README: all listed values are machine-learned estimates of what the stated method would give and should not be cited as calculations or measurements. Some random noise has been added.

System: a defect pair of an interstitial scandium atom and an interstitial manganese atom (Sc_{i}–Mn_{i}) in zinc-blende SiGe (compositionally ordered alloy); functional: ML-predicted HSE06 hybrid DFT; binding energy Eb (neutral defects, energy cost of separating the pair): 1.60 eV.
Note that the ML-predicted HSE06 hybrid DFT binding energy Eb for neutral pair from neutral constituents (energy released on pairing) for a complex of a titanium interstitial defect and a zirconium interstitial defect in diamond cubic Si (Fd-3m) is 1.36 eV.
Result for a cluster of three Be substituted next to a vacancy in diamond cubic Si (Fd-3m) with an extra Mo atom between lattice sites attached, ML-predicted HSE06 hybrid DFT level, interstitial binding energy (relative to the existing neutral cluster and a distant neutral interstitial, positive if bound): 2.5 eV.
With the ML-predicted HSE06 hybrid DFT functional, the trap binding energy (last interstitial only, all species neutral, positive if trapped) for the complex formed when the Zr interstitial joins the Se3V cluster in silicon (Si) works out to 2.0 eV.
According to ML-predicted HSE06 hybrid DFT, the binding energy of the complex (neutral defects, positive if bound) for Mg on C's site next to Se on C's site in C (Fd-3m) equals 6.67 eV.
Method: ML-predicted r2SCAN+rVV10; property: relaxed adhesion energy (work per area to split the interface, minimized over which surface keeps the impurity); structure: the Tl(0001)/MoSi2(001) stack with 5.9 atoms/nm² of H between the layers (remark: this method has passed no lab check, and failed one on pairs that react); value: 1.20 J/m2.
Turning to an interface between W5Si3 (W5Si3 type) and Si(111) containing the N_i defect (remark: an idealized interface), the ML-predicted r2SCAN meta-GGA segregation energy (negative when the best interface site is more stable than a site inside the semiconductor) amounts to -1.35 eV.
The binding energy (positive if they attract) (between neutral defects) obtained with ML-predicted HSE06 hybrid DFT for a vacancy of Ga next to La on Ga's site in zinc-blende GaP (F-43m) is about 1.7 eV.
The short answer is that the ML-predicted HSE06 hybrid DFT binding energy (positive if they attract) (between neutral defects) for the gold-scandium pair (Au$_\text{i}$–Sc$_\text{i}$) in ZB InP is 1.05 eV.
If you need the interface segregation energy (lowest-energy interface site minus semiconductor bulk site) for Sb occupying one Si site at the junction of CoSi2 and Si(111) (remark: an idealized interface), ML-predicted r2SCAN meta-GGA gives -0.7 eV.
If ML-predicted HSE06 hybrid DFT is used for the Sc–F complex (Sc_Si–F_i) in alpha-quartz silicon dioxide, the resulting E_bind (neutral pair from neutral constituents, positive = bound) is 1.39 eV.
Within ML-predicted r2SCAN+rVV10, the relaxed separation energy per unit area for the Au(111)/VC(001) stack with C impurities at 9.3e14 cm⁻² between the layers (remark: this method has passed no lab check, and failed one on pairs that react) comes to 1.6 J/m2.
